# Approximate values from a learned model for possibly hypothetical materials (not simulated directly)

| crystal | theory | remark | result |
|---|---|---|---|
| Hg0.0625Mg0.9375Se/In0.75Al0.25P on GaAs(001) | ML-HSE06 with spin–orbit coupling | this method failed a lab check | conduction band lineup (In<sub>0.75</sub>Al<sub>0.25</sub>P measured from Hg<sub>0.0625</sub>Mg<sub>0.9375</sub>Se) 0.0 eV |
| ZnSe<sub>0.25</sub>S<sub>0.75</sub>/GaP<sub>0.1875</sub>As<sub>0.8125</sub> heterostructure on GaAs(001) | ML-HSE06 with spin–orbit coupling | this method failed a lab check | conduction band lineup (GaAs<sub>0.8125</sub>P<sub>0.1875</sub> measured from ZnS<sub>0.75</sub>Se<sub>0.25</sub>) 0.0 eV |